Estimates, from a fitted model

compound | ML-estimated polycrystalline shear modulus [GPa]
Ge<sub>2</sub>SiMo<sub>5</sub> 110
TiC<sub>0.4998</sub>Al<sub>0.4802</sub> 110
Y<sub>2</sub>TeO<sub>2</sub> 43
Cu0.95Ag0.05F2 27
LiGaSi<sub>3</sub>O<sub>8</sub> (space group P-1, triclinic) 39
Ni<sub>0.0558</sub>Al<sub>0.8742</sub>B<sub>2</sub> 110
Ir0.9Co0.1 200
Ba<sub>2</sub>CeO<sub>4</sub> 42
Cu<sub>2</sub>In<sub>0.14</sub>Ge<sub>0.86</sub>Se<sub>3</sub> 22
YFe8.3Mo3.7 80
K<sub>0.92</sub>Li<sub>0.08</sub> 1.1
Al2Fe3O7 80
SnGe3O4 (space group R3m) 28
Pb2V2S2O11 27
cubic PrCo₄P₉Si₃ (space group Im3̄, no. 204) 100
Rb<sub>2</sub>Ga<sub>0.09</sub>Pb<sub>0.91</sub>Se<sub>3</sub> 7.6
P<sub>4</sub>C 18
Ca<sub>0.98</sub>Lu<sub>0.02</sub> (space group Fm-3m, cubic) 8
Dy<sub>2</sub>Pr<sub>2</sub>SrO<sub>7</sub> 66
In(FeB)<sub>2</sub> (space group Cmmm, orthorhombic) 90
Mg<sub>2</sub>Si<sub>0.79</sub>Sn<sub>0.18</sub>Ge<sub>0.02</sub>Sb<sub>0.01</sub> 44
Al<sub>0.8</sub>Ga<sub>0.2</sub>BMo 150
Zr<sub>2.06</sub>Ni<sub>2</sub>Sn<sub>0.94</sub> 66
YCoF<sub>5</sub> 36
Mo0.69W0.31 140
VGe<sub>2</sub> 110
Al<sub>2</sub>Mg<sub>3</sub>Sn<sub>3</sub>S<sub>12</sub> 26
GaBMo 130
Na<sub>2</sub>PbO<sub>3</sub> 41
YbAlSb 33
Ni<sub>2</sub>Ge<sub>0.25</sub>Si<sub>0.75</sub> 68
Ti1.02In0.03Ge1.83Mo0.12 90